# Values estimated by a neural network for materials that may not exist

Au5 Ga2 (space group Ibam); ML-r2SCAN meta-GGA; absorption of a small sphere in water (700 to 1350 nm) 2.40 μm²/μm³
CuSbS (space group P213); ML-r2SCAN meta-GGA; lowest plasmon 18.4 eV
Bi1 Co2 S5 Sc1 (space group C2); ML-r2SCAN+rVV10; cohesive energy 4.45 eV/atom
NaVO3 (space group Cmcm); ML-r2SCAN shifted to the HSE06 gap; efficiency of an ideal solar cell 0.5 μm thick by direct absorption 0.0 %